Estimates, from a fitted model

# ML-estimated thermal expansion coefficient [×10⁻⁶ K⁻¹]; ML-estimated Debye temperature θ_D [kelvin]
ScB4 = 6.5, 1025
Ti3Si0.09Ge0.91C2 = 8.6, 728
Ba0.99Sr0.01LiF2.8O0.1 = 27.6, 401
BaNd2GeSe6 = 13.0, 222
Nd₂CoAl₂O₇ (I4/mmm, no. 139) = 9.3, 564
CaMnF4 = 15.5, 421
Cu₀.₄₉S₁.₅₁ = 16.4, 298
Lu6BeSi6H2O23 = 6.2, 501
LaBiO₃ = 12.4, 264
Rb₂Ge₂O₅ = 16.2, 282
Rb₃Na(WO₄)₂ = 30.0, 230
Ir₀.₆Rh₀.₄ = 7.2, 442
Eu₂S₃ = 13.8, 264
CdB2O4 (Fd-3m) = 5.6, 574
Ta2RuSe = 7.5, 269
Ba₂PHO₅ = 15.3, 316
PAs₃S₄F₆ = 27.5, 184
SrLiFeF₆ = 15.3, 366
CrPd₂ = 12.6, 334
Y(IO₃)₃ = 22.3, 259
RbSc(MoO₄)₂ = 17.3, 273
Al2Ga2FeS7 = 8.3, 319
MgZr₆Si₄P = 9.4, 458
Zn₀.₂Mn₂.₈O₄ = 8.7, 493